Machine-learning estimates, not calculations

[ML-r²SCAN] polar orthorhombic HfO2, vacancy-mediated phosphorus diffusion on the oxygen sublattice, q=+1: migration barrier = 1.68 eV
[ML-HSE] 4H-SiC in P63mc, hexagonal, (Ru(C)–Na(i)) defect complex (remark: shallow levels aren't counted): charge-state transition level (0/−1) referenced to the VBM = 3.12 eV
[ML-estimated HSE] alpha-Al2O3 in R-3c, rhombohedral, (As(Al)–C(Al)) defect complex (remark: shallow levels aren't counted): charge-state transition level (+1/0) referenced to the VBM = 4.56 eV